Estimated by a model fitted to DFT

crystal, theory, remark, interfacial work of separation [J/m^2]
MgCl2(0001) [P-3m1] on Hf2N2S(01-11) [P-3m1], estimated r2SCAN+rVV10, -, 0.22
Ag(110) [Fm-3m] on CaAg(111) [Cmcm], estimated r2SCAN+rVV10, -, 1.72
PtSi(100) [Pnma] on Si(110) [Fd-3m], estimated r2SCAN+rVV10, this method failed a lab check: work of separation, 2.71
LaZn(100) [Pm-3m] on BaSnO3(100) [Pm-3m], estimated r2SCAN+rVV10, this method failed a lab check: work of separation, 3.4
Rh(111)/Al2O3(01−12) (corundum type) interface, estimated r2SCAN+rVV10, this method failed a lab check: a work of adhesion's change between two substrates, 1.58
IrSi(101) [Pnma] on HfB2(0001) [P6/mmm], estimated r2SCAN+rVV10, -, 5.18
PdCu3(100) [Pm-3m] on Mg(10-11) [P63/mmc], estimated r2SCAN+rVV10, -, 2.82
I4/mmm TiGa3(112) on P63/mmc WS2(0001), estimated r2SCAN+rVV10, this method failed a lab check: work of separation, 0.49